Surrogate-model predictions

According to surrogate HSE06, P on Si's site next to interstitial Cu in α-quartz SiO2 in P3221 (remark: shallow levels aren't counted) has a ε(+2/0) referenced to the valence band edge of 3.85 eV.
At the ML-predicted HSE06 level, a complex of interstitial Cr and the Cu interstitial at nearest-neighbour separation in SiGe, ordered as zinc blende (the real alloy is random) (remark: shallow levels aren't counted) shows a location of ε(+1/0) above the valence band edge of 0.81 eV.